* Nb2CS2/monolayer HfSe2: ML-r²SCAN+rVV10 with HSE06 band edges (remark: this method failed a lab check) φBn 0.88 eV
* WSi2(110)/monolayer GeS: ML-r²SCAN+rVV10 with HSE06 band edges (remark: this method failed a lab check) φBn 0.89 eV
* Cd(10-10)/monolayer MoSSe (Se side down): ML-r²SCAN+rVV10 with HSE06 band edges (remark: this method failed a lab check) φBn 0.68 eV
* AuIn2(111)/monolayer GeSe: ML-r²SCAN+rVV10 with HSE06 band edges (remark: this method failed a lab check) φBn 0.81 eV
* ZrSiSe/monolayer WS2: ML-r²SCAN+rVV10 with HSE06 band edges (remark: this method failed a lab check) φBn 1.16 eV
* TaS2/monolayer GaSe: ML-r²SCAN+rVV10 with HSE06 band edges (remark: this method failed a lab check) φBn 2.45 eV
* monolayer α-In2Se3 (octahedral In down) on Co(0001): ML-r²SCAN+rVV10 with HSE06 band edges (remark: this method failed a lab check) φBn -0.31 eV
* NbSe2/monolayer h-BN: ML-r²SCAN+rVV10 with HSE06 band edges (remark: this method failed a lab check) φBn 3.99 eV
* monolayer TiS3 on Cu(111): ML-r²SCAN+rVV10 with HSE06 band edges (remark: this method failed a lab check) φBn 0.19 eV
* VN(100)/monolayer PtS2: ML-r²SCAN+rVV10 with HSE06 band edges (remark: this method failed a lab check) φBn 0.65 eV
* Pb(111)/monolayer GaTe: ML-r²SCAN+rVV10 with HSE06 band edges (remark: this method failed a lab check) φBn 0.44 eV
* monolayer ZrNCl on Cd(10-10): ML-r²SCAN+rVV10 with HSE06 band edges (remark: this method failed a lab check) φBn 0.16 eV
* TiS2/monolayer BiOBr: ML-r²SCAN+rVV10 with HSE06 band edges (remark: this method failed a lab check) φBn 1.07 eV
* PdBi2/monolayer BiOCl: ML-r²SCAN+rVV10 with HSE06 band edges (remark: this method failed a lab check) φBn -0.34 eV
* monolayer ZrSe2 on TiTe2: ML-r²SCAN+rVV10 with HSE06 band edges (remark: this method failed a lab check) φBn 0.26 eV
* monolayer ZrNCl on Os(10-10): ML-r²SCAN+rVV10 with HSE06 band edges (remark: this method failed a lab check) φBn 0.21 eV
* Pd(111)/monolayer h-BN: ML-r²SCAN+rVV10 with HSE06 band edges (remark: this method failed a lab check) φBn 3.26 eV
* TiN(100)/monolayer InSe: ML-r²SCAN+rVV10 with HSE06 band edges (remark: this method failed a lab check) φBn -0.11 eV
* monolayer WSSe (Se side down) on TiS2: ML-r²SCAN+rVV10 with HSE06 band edges (remark: this method failed a lab check) φBn 2.02 eV
* VTe2/monolayer ZrS3: ML-r²SCAN+rVV10 with HSE06 band edges (remark: this method failed a lab check) φBn 0.27 eV
* PtTe/monolayer PtSe2: ML-r²SCAN+rVV10 with HSE06 band edges (remark: this method failed a lab check) φBn 0.84 eV
* monolayer HfSe2 on TaN(100): ML-r²SCAN+rVV10 with HSE06 band edges (remark: this method failed a lab check) φBn 0.16 eV
* Ni(100)/monolayer ZrS3: ML-r²SCAN+rVV10 with HSE06 band edges (remark: this method failed a lab check) φBn 0.21 eV
* Pb(111)/monolayer Bi2Te3: ML-r²SCAN+rVV10 with HSE06 band edges (remark: this method failed a lab check) φBn -0.76 eV